# Surrogate-model predictions for possibly hypothetical materials (not first-principles results)

When La2HfO5 [Pnma] is calculated with ML-r²SCAN, the predicted band gap Eg is 4.4 eV.